{"compound": "tetragonal VPt5Sb", "space_group": "#123", "method": "ML-r²SCAN", "ratio of bulk to shear moduli (K/G)": 2.9}
{"compound": "orthorhombic Ba5Sr5CoGeAu2", "space_group": "#35", "method": "ML-r2SCAN+rVV10", "ratio of bulk to shear moduli (K/G)": 2.0}
{"compound": "cubic NaLa4Rh6Ga6", "space_group": "#229", "method": "ML-r²SCAN", "ratio of bulk to shear moduli (K/G)": 2.6}
{"compound": "hexagonal Sc4Ti6GaN8", "space_group": "#194", "method": "ML-r²SCAN", "ratio of bulk to shear moduli (K/G)": 1.4}
{"compound": "hexagonal VSb6Pt", "space_group": "#187", "method": "ML-r²SCAN", "ratio of bulk to shear moduli (K/G)": 1.8}
{"compound": "orthorhombic Sr9Ni4Ge9Ir2", "space_group": "#63", "method": "ML-r²SCAN", "ratio of bulk to shear moduli (K/G)": 1.8}
{"compound": "tetragonal Cr5Se2", "space_group": "#136", "method": "ML-r²SCAN", "ratio of bulk to shear moduli (K/G)": 1.4}
{"compound": "BaNi2SbO4", "space_group": "C2/c", "method": "ML-r2SCAN+U", "ratio of bulk to shear moduli (K/G)": 2.7}
{"compound": "CaPtO3", "space_group": "P6322", "method": "ML-r²SCAN", "ratio of bulk to shear moduli (K/G)": 2.4}
{"compound": "triclinic MgCo5MnO12", "space_group": "#1", "method": "ML-r2SCAN+U", "ratio of bulk to shear moduli (K/G)": 1.7}
{"compound": "Sn2PO5(OH)", "space_group": "P21/c", "method": "ML-r2SCAN+U", "ratio of bulk to shear moduli (K/G)": 1.5}
{"compound": "U2RuIn8", "space_group": "P4/mmm", "method": "ML-r²SCAN", "ratio of bulk to shear moduli (K/G)": 1.6}
{"compound": "cubic TiNiPdZn", "space_group": "#216", "method": "ML-r²SCAN", "ratio of bulk to shear moduli (K/G)": 4.1}
{"compound": "monoclinic CoAl4Ga2O10", "space_group": "#14", "method": "ML-r2SCAN+U", "ratio of bulk to shear moduli (K/G)": 1.8}
{"compound": "tetragonal CaPdPtAl2", "space_group": "#129", "method": "ML-r²SCAN", "ratio of bulk to shear moduli (K/G)": 4.9}
{"compound": "cubic BaThPt4", "space_group": "#216", "method": "ML-r²SCAN", "ratio of bulk to shear moduli (K/G)": 3.0}
{"compound": "orthorhombic Hf3Cu4Sb4", "space_group": "#71", "method": "ML-r²SCAN", "ratio of bulk to shear moduli (K/G)": 2.8}
{"compound": "Li2RaP2O7", "space_group": "C2/c", "method": "ML-r²SCAN", "ratio of bulk to shear moduli (K/G)": 1.9}
{"compound": "trigonal Mg5TeSe4", "space_group": "#156", "method": "ML-r2SCAN+rVV10", "ratio of bulk to shear moduli (K/G)": 3.0}
{"compound": "orthorhombic Zr2NbSi2Bi4", "space_group": "#47", "method": "ML-r²SCAN", "ratio of bulk to shear moduli (K/G)": 1.6}
{"compound": "trigonal Sr2Mg3MnAl2Se8", "space_group": "#156", "method": "ML-r²SCAN", "ratio of bulk to shear moduli (K/G)": 2.1}
{"compound": "triclinic BaPtHf2", "space_group": "#2", "method": "ML-r²SCAN", "ratio of bulk to shear moduli (K/G)": 2.2}
{"compound": "rhombohedral MoFe6In5", "space_group": "#160", "method": "ML-r²SCAN", "ratio of bulk to shear moduli (K/G)": 2.7}
{"compound": "orthorhombic Rh5CuAl6", "space_group": "#71", "method": "ML-r²SCAN", "ratio of bulk to shear moduli (K/G)": 2.4}